Machine-learning estimates, not calculations

## rhombohedral MgCO3(10-14) with a hexagonal MoSe2(0001) overlayer
surrogate r2SCAN+rVV10 results
interface separation energy: 0.29 J m-2

## cubic Cu3NbSe4(110) with a half-Heusler VFeSb(110) overlayer
surrogate r2SCAN+rVV10 results
interface separation energy: 1.56 J m-2

## Os(0001) on a Na2O(111) (antifluorite type) substrate
surrogate r2SCAN+rVV10 results
remark: this method failed a lab check: a work of adhesion's change between two substrates
work of interfacial separation per unit area: 0.75 J m-2

## trirutile ZnSb2O6(100) with a SnSe(010) [Cmcm] overlayer
surrogate r2SCAN+rVV10 results
interface separation energy: 0.73 J m-2

## Fd-3m HfMo2(100) on Fm-3m Mg2Si(111)
surrogate r2SCAN+rVV10 results
remark: this method failed a lab check: work of separation
interface separation energy: 2.93 J m-2

## monoclinic NiPS3(001) with an antiperovskite Ti3AlN(111) overlayer
surrogate r2SCAN+rVV10 results
remark: this method failed a lab check: work of separation
interface separation energy: 2.59 J m-2

## Al3Sc(111) on a TiO2(101) (anatase structure) substrate
surrogate r2SCAN+rVV10 results
remark: this method failed a lab check: a work of adhesion's change between two substrates
work of interfacial separation per unit area: 1.32 J m-2

## P6422 TaSi2(0001) on R-3m RbTbSe2(10-11)
surrogate r2SCAN+rVV10 results
remark: this method failed a lab check: work of separation
interface separation energy: 0.79 J m-2

## tetragonal HgCdTe2(100) [zincblende (110)] with a tetragonal Mo2B(101) overlayer
surrogate r2SCAN+rVV10 results
remark: this method failed a lab check: work of separation
interface separation energy: 2.02 J m-2

## orthorhombic Si2N2O(110) with a trigonal Ta2C(10-10) overlayer
surrogate r2SCAN+rVV10 results
remark: this method failed a lab check: work of separation
interface separation energy: 3.2 J m-2

## cubic KZnF3(110) with a cubic GaAs(110) overlayer
surrogate r2SCAN+rVV10 results
interface separation energy: 0.83 J m-2

## hexagonal Cd(10-10) with a hexagonal TaB2(10-11) overlayer
surrogate r2SCAN+rVV10 results
interface separation energy: 1.59 J m-2